Neither calculated nor measured, every value below is a machine-learned model's estimate of what the named method would find. Some random noise has been added.

The predicted binding energy (positive if they attract) (between neutral defects) for Te on Sb's site next to interstitial Al in zinc-blende GaSb (F-43m), using surrogate HSE06, is 0.3 eV.
The binding energy (positive if they attract) (between neutral defects) for Cu on Si's site next to interstitial Ti in diamond cubic Si (Fd-3m), according to surrogate HSE06, is 2.5 eV.
Result for In substituting for Al paired with vanadium in an interstitial position in alpha-Al₂O₃, surrogate HSE06 level, Eb for neutral pair from neutral constituents (positive = bound): 0.9 eV.
The relaxed separation energy per unit area for Y2SiO5(001) covered first with B at an areal density of 12.4 nm^-2 and then with Co(0001) (remark: this method failed a lab check: a work of adhesion's change between two substrates), according to surrogate r²SCAN+rVV10, is about 1.5 J m⁻².
For reference, the surrogate HSE06 total binding energy for a vacancy decorated with two Sn and two B on adjacent substitutional sites in diamond cubic Si (Fd-3m) (remark: all defects neutral) is 3.06 eV.
Density functional theory with surrogate HSE06 puts the total cluster binding energy for the BeGaV complex in α-germanium (remark: all defects neutral) at 1.4 eV.
Within the surrogate r2SCAN approximation, the bulk-to-interface segregation energy for the Sn-on-Ge substitution at the interface between NiGe and Ge(111) (remark: an idealized interface) takes the value -0.21 eV.
The surrogate r2SCAN prediction for the separation energy per unit area (after relaxation, impurity kept on the side that minimizes the energy) of an overlayer of Sn(100) on ZrN(110) with F at 10.1 atoms per nm² at the buried interface (remark: not checked against measurements) is 0.11 J m⁻².
Note on the P–Ag complex (P_As–Ag_i) in zinc-blende AlAs: association energy (neutral pair from neutral constituents, isolated defects minus complex) with surrogate HSE06 is 0.6 eV.
The surrogate HSE06 prediction for the interstitial-to-cluster binding energy of interstitial H bound to a monovacancy with two C substituted in its first shell in diamond-cubic germanium (Fd-3m) (remark: all defects neutral) is 3.6 eV.
Note that the surrogate r2SCAN relaxed work of separation (cost per unit area of detaching the film, with the impurity on the more favourable face) for the Ca(001)/WC-terminated W2C(110) interface after the addition of an amount of F equivalent to 1.75 ML (remark: not checked against measurements) is about 2.3 J m⁻².
Note that the surrogate r2SCAN interfacial segregation energy (energy at the preferred interface site, taking the semiconductor interior as zero) for Bi on the Si sublattice at an interface site in the amorphous AlN0.14O1.29/Si(001) stack (remark: an idealized interface; a learned potential made the glass) is -0.4 eV.
Surrogate HSE06 puts the complex binding energy (neutral pair from neutral constituents, positive = bound) for a pair made of the copper interstitial and the zirconium interstitial (Cuᵢ–Zrᵢ) in cubic calcium fluoride at about 0.5 eV.
The surrogate r2SCAN data give the segregation energy (final minus initial energy as the dopant leaves the semiconductor interior for the best interface site) for an extra F atom between lattice sites at the interface of SiGe(110) with an overlayer of HfSi (remark: an idealized interface) as about -1.2 eV.
Surrogate HSE06 | a Ru atom occupying a Ga lattice site next to a Sn atom occupying a Ga lattice site (Ru(Ga)–Sn(Ga)) in zinc-blende gallium phosphide (F-43m) | binding energy of the complex (positive = bound) for neutral pair from neutral constituents | 0.77 eV
For reference, the surrogate HSE06 complex binding energy (positive means attraction) for neutral pair from neutral constituents for a Br substitutional on As neighboring a Cl substitutional on As in cubic BAs is 0.74 eV.
Density functional theory with surrogate r²SCAN+rVV10 puts the relaxed separation energy per unit area for TiO2-terminated BaTiO3(001) coated with Nb(110), with F at 0.58 monolayer coverage at the boundary (remark: this method failed a lab check: a work of adhesion's change between two substrates) at 1.7 J m⁻².
